Estimated by a model fitted to DFT

## zinc-blende InP (space group F-43m), Se on P's site next to interstitial Cr
ML-estimated hybrid DFT (HSE06) results
binding energy (positive if they attract) (between neutral defects): 0.11 eV

## AlN, In–Lu defect pair (In_Al–Lu_Al)
ML-estimated hybrid DFT (HSE06) results
binding energy (positive if they attract) (In_Al(0) + Lu_Al(0) → In_Al–Lu_Al(0)): -0.08 eV

## β-Si3N4, Ga–Y defect pair (Ga_Si–Y_Si)
estimated hybrid DFT (HSE06) results
binding energy (positive if they attract) (Ga_Si(0) + Y_Si(+1) → Ga_Si–Y_Si(+1)): 0.5 eV

## MgO, B–Fe defect pair (B_Mg–Fe_i)
ML-hybrid DFT (HSE06) results
binding energy (positive if they attract) (B_Mg(0) + Fe_i(0) → B_Mg–Fe_i(0)): 1.99 eV

## wurtzite ZnO (space group P63mc), Be on Zn's site next to La on Zn's site
estimated hybrid DFT (HSE06) results
binding energy (positive if they attract) (between neutral defects): 0.31 eV

## Ge, Si–Te defect pair (Si_Ge–Te_Ge)
estimated hybrid DFT (HSE06) results
binding energy (positive if they attract) (Fermi level at mid-gap): -0.08 eV

## ordered Hf0.5Zr0.5O2 (space group Pc), Cu–La defect pair (Cu_Hf–La_Zr), ordered mixed crystal
ML-hybrid DFT (HSE06) results
binding energy (positive if they attract) (Cu_Hf(0) + La_Zr(-1) → Cu_Hf–La_Zr(-1)): 1.08 eV

## HfSiO4 (space group I41/amd), Ti on Si's site next to interstitial Cl
surrogate hybrid DFT (HSE06) results
binding energy (positive if they attract) (Ti_Si(0) + Cl_i(+2) → Ti_Si–Cl_i(+2)): 0.68 eV

## 2H-WSe2 (space group P63/mmc), Sc on W's site next to interstitial Ni
surrogate hybrid DFT (HSE06) results
binding energy (positive if they attract) (Sc_W(-1) + Ni_i(+1) → Sc_W–Ni_i(0)): 0.8 eV

## zinc-blende Si0.5Ge0.5, Be–C defect pair (Be_i–C_i), ordered mixed crystal
estimated hybrid DFT (HSE06) results
binding energy (positive if they attract) (Be_i(+1) + C_i(0) → Be_i–C_i(+1)): 1.68 eV

## 4H-SiC (space group P63mc), Be–Se defect pair (Be_Si–Se_C)
ML-estimated hybrid DFT (HSE06) results
binding energy (positive if they attract) (between neutral defects): 6.91 eV

## cuprite (Cu2O), Ba–Y defect pair (Ba_Cu–Y_Cu)
surrogate hybrid DFT (HSE06) results
binding energy (positive if they attract) (between neutral defects): 0.19 eV

## romarchite (SnO), In–Na defect pair (In_Sn–Na_i)
ML-estimated hybrid DFT (HSE06) results
binding energy (positive if they attract) (In_Sn(-1) + Na_i(+1) → In_Sn–Na_i(0)): 0.31 eV

## alpha-Al2O3 (space group R-3c), Sn on Al's site next to interstitial Li
ML-hybrid DFT (HSE06) results
binding energy (positive if they attract) (between neutral defects): 3.23 eV

## monoclinic HfO2, N–Ni defect pair (N_O–Ni_i)
ML-hybrid DFT (HSE06) results
binding energy (positive if they attract) (N_O(-1) + Ni_i(0) → N_O–Ni_i(-1)): 0.4 eV

## Si2N2O (space group Cmc21), In on Si's site next to Li on Si's site
ML-predicted hybrid DFT (HSE06) results
binding energy (positive if they attract) (Fermi level at the valence band's top): 1.07 eV